Regarding hexagonal Sn2Sr (P6/mmm), its ML-estimated fusion temperature is 1200 K.
Among its properties, Gd5NbO10 has an ML-estimated formation enthalpy of -3.64 eV/atom.
The ML-estimated modulus of rigidity of ZnTe0.1P0.9S3 is 15.9 GPa at ambient temperature.
> what's the room-temperature ML-estimated elastic constant C33 of tetragonal SrCu1.84Ag0.16Ge2 (space group I4/mmm)?
153 GPa